formula  symmetry  method  interband ε2 (0.75 eV)
NiPtSe4  C2/m  ML-r2SCAN+rVV10  32.2